Estimated by a model fitted to DFT

Within ML-estimated r2SCAN+rVV10, P63/mmc Ta4AlC3(0001) on Pnma PdGe(111) is found to have a work of interfacial separation of 3.8 J/m².

Within ML-estimated r2SCAN+rVV10, Pm-3m YPt3(111) on R-3 CrCl3(0001) (remark: this method failed a lab check: work of separation) is found to have a work of interfacial separation of 0.6 J/m².

Pm-3m MgAg(100) on P4/mmm CoPt(100) was studied in ML-estimated r2SCAN+rVV10, where its work of interfacial separation equals 3.4 J/m².

Pm-3m CoAl(100) on Pnma Ir2Si(001) was studied in ML-estimated r2SCAN+rVV10, where its work of interfacial separation equals 4.7 J/m².